At the ML-DFT-PBEsol level, Pd$_{9}$CuTa$_{6}$Se$_{20}$ (space group P3m1) shows a bulk modulus of 54 GPa.
At the ML-DFT-r2SCAN level, Fe$_{6}$CaSi$_{4}$ (space group P$\bar{6}$m2) shows a bulk modulus of 130 GPa.
At the ML-DFT-r2SCAN level, Pt$_{9}$Co$_{3}$Mg$_{3}$La (space group P4/nmm) shows a bulk modulus of 165 GPa.
At the ML-DFT-r2SCAN level, Sn$_{3}$MnZr$_{3}$Ge$_{2}$ (space group P$\bar{6}$2m) shows a bulk modulus of 97 GPa.
At the ML-r²SCAN+rVV10 level, Hg$_{2}$Cd$_{4}$Mg$_{3}$Se$_{9}$ (space group I$\bar{4}$2m) shows a bulk modulus of 51.7 GPa.
At the ML-r²SCAN+rVV10 level, Bi$_{2}$Mg$_{3}$Ba$_{2}$ (space group C2/m) shows a bulk modulus of 29.5 GPa.
At the ML-DFT-r2SCAN level, uranium niobium sulfide (UNb3S6) (space group P63/mcm, No. 193) shows a bulk modulus of 87 GPa.
At the ML-DFT-r2SCAN level, TlGa$_{4}$Tb$_{5}$ (space group P4/mmm) shows a bulk modulus of 67 GPa.